# A fitted model's guesses

We ran ML-r2SCAN+rVV10 on Ca₅Sb₃F (I4/mcm, #140) (remark: without LO-TO splitting) and found that its highest Γ-point phonon frequency is 326 cm⁻¹.
When a-HfO₂–Al₂O₃ (90.1 mol% HfO₂, 9.9 mol% Al₂O₃) is calculated with ML-r2SCAN with HSE06's shift (remark: a learned potential made the glass; this method failed a lab check), the estimated Tauc optical gap is 5.55 eV.
We ran ML-HSEsol on Cs₂Ge₂(O₂)₃ (C2/m, #12) and found that its E_form is -1.59 eV atom⁻¹.
We ran ML-r2SCAN with HSE06 band edges on O vacancy in RbBiSiO5 (Pna21) (remark: further charges may be stable) and found that its (+/0) thermodynamic transition level above the valence band edge is 1.81 eV.
When a Sr₃V₂O₈(0001)/Cs₂TeCl₆(111) stack is calculated with ML-r2SCAN+rVV10 (remark: this method failed a lab check), the W_sep is 0.39 J/m².
We ran ML-r2SCAN with HSE06 band edges on a Zr atom occupying a Sc lattice site in scandium disilicate (C2/m, #12) (in the growth that favours it most) (remark: further charges may be stable) and found that its formation energy with the Fermi level at midgap is -0.67 eV.
We ran ML-r2SCAN+rVV10 with HSE06 band edges on BaSrTi₂O₆(100) [perovskite (110)] on a SrSnO₃(001) substrate and found that its E_v(BaSrTi₂O₆) - E_v(SrSnO₃) is 0.50 eV.
We ran ML-r²SCAN on BiZnSn₃ (I4mm, #107) and found that its modulus of elasticity in shear is 11.1 GPa.